These calculated values have been blurred a little, so none is exact.

In approximate HSE06, the (0/-) thermodynamic transition level above the valence band edge associated with Mo vacancy in 2H-MoS2 (P63/mmc) is 0.08 eV.
The approximate HSE06 (0/-) thermodynamic transition level above the valence band edge for N on a lattice site neighboring an interstitial O atom in silicon (Si) is 0.88 eV.
Note that the approximate r2SCAN (0/2-) thermodynamic transition level above the valence band edge for F on O's site next to Sc on Hf's site in HfO2 (Pca21) is about 4.52 eV.
In the case of a Mg dopant on a Si site neighboring a Mg dopant on a Si site in α-quartz silica (remark: Mg_Si–Mg_Si(-3) may not be converged; Mg_Si–Mg_Si(-4) may not be converged; Mg_Si–Mg_Si can rearrange into a lower defect), the (3-/4-) thermodynamic transition level above the valence band edge from approximate r2SCAN is 4.16 eV.
Approximate r2SCAN puts the (0/-) thermodynamic transition level above the valence band edge for a C dopant on a S site neighboring a Cl dopant on a S site in 2H-molybdenum disulfide (P6₃/mmc, hexagonal) at 1.0 eV.
Within approximate PBE0, the (0/-) thermodynamic transition level above the valence band edge for Na on Mg's site next to Na on Mg's site in MgO (Fm-3m) comes to 1.39 eV.
Within the approximate PBE0 approximation, the (+/-) thermodynamic transition level above the valence band edge for an interstitial H atom neighboring interstitial O in corundum (alumina) takes the value 3.66 eV.
Approximate HSE06 predicts the (+/-) thermodynamic transition level above the valence band edge for a F dopant on an O site neighboring a S dopant on an O site in monoclinic hafnium oxide (remark: a level of F_O–S_O may be missing) to be about 5.20 eV.
The approximate r2SCAN value of the (0/2-) thermodynamic transition level above the valence band edge for Al on Si's site next to P on Si's site in HfSiO4 (I41/amd) (remark: Al_Si–P_Si(-2) has rearranged away from the named sites) is about 5.5 eV.
The predicted (0/-) thermodynamic transition level above the valence band edge for a S vacancy defect neighboring a S vacancy defect in 2H-molybdenum disulfide (P6₃/mmc, hexagonal), using approximate r2SCAN, is about 0.36 eV.
If approximate r2SCAN is used for Hf on Si's site next to N on O's site in alpha-quartz SiO2 (P3221) (remark: the host may rearrange around Hf_Si–N_O(+4); Hf_Si–N_O(+4) may not be converged; Hf_Si–N_O(+3) may not be converged), the resulting (4+/3+) thermodynamic transition level above the valence band edge is -0.98 eV.
Turning to a B dopant on a Si site neighboring a P dopant on a Si site in hafnon (hafnium silicate) (remark: some electrons of B_Si–P_Si(-4) may be the host's own; B_Si–P_Si(-4) may not be converged), the approximate HSE06 (2-/4-) thermodynamic transition level above the valence band edge amounts to 6.80 eV.
System: a N dopant on an O site neighboring an interstitial H atom in orthorhombic hafnium oxide (HfO₂) (Pca2₁, orthorhombic); functional: approximate r2SCAN; (4+/2+) thermodynamic transition level above the valence band edge: 0.5 eV.
[approximate PBE0] The (+/0) thermodynamic transition level above the valence band edge for Al on Si's site next to Y on Zr's site in ZrSiO4 (I41/amd) (remark: the host may rearrange around Al_Si–Y_Zr(+1)) is 0.16 eV.
When a Cl dopant on a C site neighboring antisite Si on the C sublattice in 4H-silicon carbide (P6₃mc, hexagonal) is treated with approximate r2SCAN, the (2+/+) thermodynamic transition level above the valence band edge is about 1.64 eV.
Approximate PBE0 | N on O's site next to a vacancy of O in hexagonal La2O3 (P-3m1) (remark: a level of N_O–v_O may be missing) | (4+/2+) thermodynamic transition level above the valence band edge | 2.06 eV
Result for a Se dopant on a P site neighboring an In vacancy defect in indium phosphide (InP) (remark: Se_P–v_In can rearrange into a lower defect), approximate HSE06 level, (-/2-) thermodynamic transition level above the valence band edge: 0.92 eV.
